According to ML-DFT (r2SCAN), NbAl₃/Ga₂AsSb(001) has an interface energy of 1.25 J/m².

According to ML-DFT (r2SCAN), CrB/ZnSe(110) has an interface energy of 2.43 J/m².

At the ML-DFT (r2SCAN) level, Ag3Sb on ZnO(0001) shows an interface energy of 0.93 J/m².

According to ML-DFT (r2SCAN), Zr₂Ga/Ge(111) has an interface energy of -0.25 J/m².

At the ML-DFT (r2SCAN) level, YCu2 on Si(110) shows an interface energy of -0.17 J/m².

At the ML-DFT (r2SCAN) level, LaC2 on BeTe(001) shows an interface energy of -0.63 J/m².

According to ML-DFT (r2SCAN), Ho on 3C-SiC(110) has an interface energy of 0.80 J/m².

At the ML-DFT (r2SCAN) level, IrGe/β-Ga₂O₃(100) shows an interface energy of 1.68 J/m².

At the ML-DFT (r2SCAN) level, ZrIr₃/β-Ga₂O₃(010) shows an interface energy of 1.14 J/m².

According to ML-DFT (r2SCAN), Ca₂In/Si(001), with interfacial Ti has an interface energy of 0.01 J/m².

At the ML-DFT (r2SCAN) level, ScSb on c-BN(110) shows an interface energy of 2.66 J/m².

At the ML-DFT (r2SCAN) level, ZrGe₂/Ge(110) shows an interface energy of 1.03 J/m².

According to ML-DFT (r2SCAN), Sc₃RuC₄/AlAs(001) has an interface energy of 0.00 J/m².

According to ML-DFT (r2SCAN), TiRu/ZnTe(001) has an interface energy of 1.24 J/m².

According to ML-DFT (r2SCAN), LaGe/AlN(0001̄) has an interface energy of 1.70 J/m².

At the ML-DFT (r2SCAN) level, SrSi/AlGaAs₂(110) shows an interface energy of -0.46 J/m².